Neural-network predictions for real and hypothetical materials.

ML-HSE run on Sc7V9O24 (Pba2) finished: predicted energy gap = 2.3 eV
ML-r²SCAN run on Si2Co3Pt3 (P-31m) finished: unscreened plasma frequency = 3.5 eV